Estimates, from a fitted model

# ML-estimated enthalpy of formation [eV atom⁻¹]; ML-estimated highest optical phonon frequency [meV]; ML-estimated incompressibility [GPa]; ML-estimated volume per atom V₀ [Å³/atom]
Zn$_{8}$S$_{7}$Te | -0.98 40.9 75 20.7
MgH$_{2}$SeO$_{5}$ | -1.51 324 47.9 10.55
Sn0.93Ta0.07O2 | -2.07 99.8 210 11.86
SiCu | -0.04 47.5 119 14.02
La2Rh | -0.55 18.0 44.8 28.5
ReBr$_{4}$N | -0.25 112 11.6 29.2
Al$_{4}$TbB | -0.36 69.6 94 16.97
InTi$_{4}$Dy | -0.24 33.8 92 19.85
Rb2NaGdCl6 | -2.43 32.9 21.7 29.9
Pd$_{3}$Ni | -0.04 29.5 186 13.90
Mo$_{2}$Y | 0.01 36.0 150 19.76
NaCs$_{2}$IBr$_{2}$ | -1.90 17.3 14.3 40.2
Na$_{5}$NCl$_{2}$ | -1.08 54.2 27.2 21.2
hexagonal V$_{6}$Ni$_{10}$O$_{25}$ (No. 174) | -1.86 109 134 10.71
W$_{2}$NaCs$_{3}$O$_{8}$ | -2.34 114 27.8 20.5
HoO$_{13}$ | -0.48 189 17.9 14.81
K0.02Cs1.98Cr4O13 | -1.79 127 15.9 18.19
ZrHf$_{2}$SiGe$_{2}$ | -0.88 44.7 143 17.87
Mn$_{2}$SrO$_{5}$ | -2.32 86.9 124 11.99
triclinic ZnP$_{2}$F$_{12}$ (No. 2) | -2.75 123 18.5 12.77
LiPrF4 | -4.03 56.0 78 12.65
Ge3WO6 (C2/c) | -1.66 114 50.0 13.82
MgS$_{2}$ | -1.17 59.8 68 18.75
SnBe | 0.04 52.9 69 17.68
FeRb$_{2}$O$_{2}$ | -1.53 71.3 35.7 20.7
ZnV$_{2}$Rb$_{3}$C$_{3}$O$_{12}$ | -2.07 179 53 13.83
TlI3 | -0.34 19.0 10.3 41.3
Pb$_{2}$AlF$_{7}$ | -2.94 74.3 52 13.81
Ge0.53Si0.47O2 | -2.52 133 45.7 12.87
CsGdCl4 | -2.57 30.7 22.2 30.8
Re$_{2}$O$_{5}$ | -1.57 106 240 12.10
Br2O5 | 0.03 111 17.1 15.94